MoIr$_{3}$/c-BN(001) was studied in ML-r²SCAN with HSE06 band edges (remark: this method failed a lab check), where its Φ$_{Bn}$ equals 3.56 eV.
MgW2F6 (P42/mnm) was studied in ML-HSE06, where its estimated bandgap equals 2.91 eV.
Within ML-r2SCAN, Ba$_{3}$Hf$_{5}$N$_{10}$Zr$_{2}$ (P3m1) is found to have a ΔH$_{f}$ of -1.68 eV atom⁻¹.
a F$_{6}$HfTi$_{4}$(130) slab (Cmcm) was studied in an ML model of the study of adsorption in HSE06 (starting from r²SCAN's structures), where its oxygen adsorption energy calculated with the HSE06 hybrid functional equals -2.21 eV.
Hf$_{2}$Ga$_{3}$/Si(110), with interfacial Zn was studied in ML-r2SCAN, where its γ$_{int}$ equals 0.81 J/m2.
The (101) surface of SrB4O7 (Pmn21) (from the bulk band edges) was studied in ML-HSE06, where its ionization potential equals 7.57 eV.
Within ML-r²SCAN+rVV10, a LiNa$_{6}$S$_{14}$Sb$_{7}$Sc$_{14}$(12-32) slab (R-3) is found to have a surface energy of 0.72 J/m2.
CoAl(110)/Sn-terminated 211 MAX-type Ti$_{2}$SnC(0001) was studied in ML-r²SCAN+rVV10 (remark: this method failed a lab check), where its interfacial work of separation equals 2.68 J/m2.
Within ML-r²SCAN+rVV10, PSe$_{2}$TlZn$_{2}$ (I4/mmm) is found to have a bulk elastic modulus of 51.6 GPa.
Hf$_{2}$Pt$_{4}$Sc$_{11}$Zr (P4/mmm) was studied in ML-r2SCAN, where its bulk elastic modulus equals 89 GPa.
Cd$_{3}$Co$_{3}$Pd$_{3}$Se$_{7}$ (P-4m2) was studied in ML-r²SCAN+rVV10, where its plasma energy equals 1.35 eV.
CdMgTe$_{2}$ (Pna2$_{1}$) was studied in ML-r²SCAN+rVV10, where its estimated bandgap equals 2.16 eV.
Ti$_{3}$Ir/F-terminated diamond(001) was studied in ML-r2SCAN, where its γ$_{int}$ equals -2.06 J/m2.
Al$_{2}$Te$_{3}$ (I4$_{1}$md) (at 300 K) was studied in ML-r²SCAN+rVV10, where its lattice thermal conductivity κ$_{pure}$ of isotopically pure material equals 1.98 W m⁻¹ K⁻¹.
Within ML-r²SCAN+D3, amorphous Ge16Si10Se74 (remark: a learned potential made the glass) is found to have a formation energy E$_{f}$ of -0.19 eV atom⁻¹.
Within ML-r²SCAN+rVV10 with HSE06 band edges, I4/mmm Ba4Sb2O(101) on I4/mmm Na2HgO2(001) is found to have a VBO (film − the substrate) of 2.45 eV.
Within ML-HSE06+SOC, In$_{0.1875}$Ga$_{0.8125}$As$_{0.6875}$Sb$_{0.3125}$/Al$_{0.0625}$Ga$_{0.9375}$As$_{0.1875}$Sb$_{0.8125}$, pseudomorphic on AlAs$_{0.125}$P$_{0.875}$(001) (remark: this method failed a lab check) is found to have a VBO (first layer − the second layer) of -0.41 eV.
In$_{3}$LaO$_{9}$Y$_{2}$ (P6$_{3}$cm) was studied in ML-r2SCAN (remark: without LO-TO splitting), where its highest optical phonon frequency at Γ equals 639 cm^-1.
Within ML-r2SCAN, ScCo/Ge(111) is found to have a γ$_{int}$ of -0.10 J/m2.
Within ML-r2SCAN, HfO$_{2}$ with a Sb$_{3}$Mg overlayer (remark: a learned potential made the glass) is found to have a rigid work of separation of 1.47 J/m2.
Within ML-PBEsol, Bi$_{4}$SeY$_{5}$ (Immm) is found to have a ΔH$_{f}$ of -1.13 eV atom⁻¹.
Ag(111)/rutile-type OsO$_{2}$(101) was studied in ML-r²SCAN+rVV10 (remark: this method failed a lab check), where its interfacial work of separation equals 1.32 J/m2.
amorphous Ge21Si12Sb14Se53 was studied in ML-HSE06 (remark: a learned potential made the glass), where its estimated band gap E$_{g}$ excluding band-tail states equals 1.96 eV.
Within ML-HSE06, the (001) surface of Cu2MgO4 (I41/amd) (from the bulk band edges) is found to have an ionization potential of 7.63 eV.
Within ML-r²SCAN+rVV10, Nb$_{17.8}$La$_{9.3}$Mg$_{7.2}$O$_{65.7}$ glass (remark: a learned potential made the glass) is found to have a gravimetric density of 5.05 g/cm³.
Ca(111)/Ga$_{2}$O$_{3}$(100) (β-gallia type) was studied in ML-r²SCAN+rVV10 (remark: this method failed a lab check), where its interfacial work of separation equals 1.59 J/m2.
Ni3SnSb (P-6m2) was studied in ML-HSE06, where its estimated bandgap equals 0.00 eV.
the TiC(100)/1L-MoSi$_{2}$N$_{4}$ junction was studied in ML-r²SCAN+rVV10, where its unrelaxed W$_{sep}$ equals 0.39 J/m2.
Within ML-HSE06, CeK$_{3}$S$_{6}$Sc$_{2}$ (C2/m) is found to have an estimated bandgap of 2.60 eV.
Within ML-r2SCAN, Co$_{4}$H$_{18}$KLa$_{3}$Sr (P1) is found to have an estimated bandgap of 0.51 eV.
Within ML-r²SCAN with HSE06 band edges, the point defect Te$_{Li}$ in Li$_{3}$Nb$_{3}$O$_{12}$Te (P1) (in the growth that favours it most) (remark: further charges may be stable) is found to have a formation energy with the Fermi level at midgap of 0.04 eV.
Within ML-r2SCAN, the (112) surface of Cu2MgSnS4 (P-42m) is found to have an ionization potential of 5.34 eV.